compound; space group; system; functional; result
In1 Ir2 Zr3; #123; -; ML-r²SCAN; absorption of a small sphere in water (700 to 1350 nm) 5.0 μm²/μm³
Ga1 Ni2 Ta1; #225; -; ML-r²SCAN; states at the Fermi level 0.47 per eV per atom
La1 P2 Pt5 Sb1; #123; -; ML-r²SCAN; mean interband ε2 from 800 to 2500 nm 31
As1 Ce2 Cl3; #2; -; ML-r2SCAN+U; estimated least direct gap 1.1 eV
Ca3 H16 Sr1 Zr2; #121; -; ML-r2SCAN with spin–orbit coupling; valence spin splitting 0.0 meV
Ta2Po6Te2Mo3S2; P-6m2; at 300 K; ML-r2SCAN+rVV10; frequency below which heat is carried (50%) 46 cm-1
junction between In0.375Ga0.625As0.625P0.375 and ZnxMg1−xS (x = 0.0625) on a (110) AlP substrate; -; -; ML-HSE06 with spin–orbit coupling; estimated second layer's gap 4.0 eV
B3 Hf8 N1 Zn4; #166; -; ML-r²SCAN; unscreened plasma energy of free electrons 2.8 eV